Predictions of a model fitted to DFT for known or invented materials (not simulated directly):

ML-r2SCAN with HSE06 band edges predicts that magnesium at the gallium position in CuGaS2 [I-42d] (in the growth environment that most promotes this defect) (remark: further charges may be stable) has an E_form (EF at midgap) of -0.08 eV.
ML-r2SCAN+D3 gives gallium-germanium-selenium glass (22 at.% Ga, 33 at.% Ge and 45 at.% Se) (remark: a learned potential made the glass) a per-atom formation energy of -0.27 eV/atom.